Machine-learning estimates, not calculations

* tetragonal copper indium telluride (001)/tin selenide (010) (Cmcm) stack: ML-predicted r2SCAN+rVV10 work of separation 0.3 J/m²
* orthorhombic sodium magnesium fluoride (010)/orthorhombic beryllium aluminate (101) stack: ML-predicted r2SCAN+rVV10 work of separation 1.9 J/m²
* cubic silver (110)/orthorhombic SRO (100) stack: ML-predicted r2SCAN+rVV10 work of separation 1.39 J/m²
* cubic tin telluride (110)/cubic silicon (110) stack: ML-predicted r2SCAN+rVV10 work of separation 1.11 J/m²
* rhombohedral molybdenum disulfide (0001)/trigonal CaO2H2 (0001) stack: ML-predicted r2SCAN+rVV10 work of separation 0.28 J/m²
* hexagonal chromium aluminum carbide (0001)/orthorhombic TaNi3 (001) stack: ML-predicted r2SCAN+rVV10 work of separation 5.27 J/m²
* P6/mmm LaCu2(10-11) on Fm-3m Pt(111): ML-predicted r2SCAN+rVV10 work of separation 3.86 J/m²
* cubic copper (100)/hexagonal hafnium diboride (10-11) stack: ML-predicted r2SCAN+rVV10 work of separation 3.37 J/m²
* orthorhombic hafnium pentatelluride (010)/tetragonal zirconium silicate (100) stack: ML-predicted r2SCAN+rVV10 (remark: this method failed a lab check: work of separation) work of separation 0.21 J/m²
* cubic platinum (111)/hexagonal CaAgAs (0001) stack: ML-predicted r2SCAN+rVV10 (remark: this method failed a lab check: work of separation) work of separation 1.78 J/m²
* tetragonal tantalum dioxide (110)/rhombohedral MgB9N (10-11) stack: ML-predicted r2SCAN+rVV10 (remark: this method failed a lab check: work of separation) work of separation 2.56 J/m²
* Tl(0001) on Ni2Si(210) (Co2Si structure): ML-predicted r2SCAN+rVV10 (remark: this method has passed no lab check, and failed one on pairs that react) work of separation 1.64 J/m²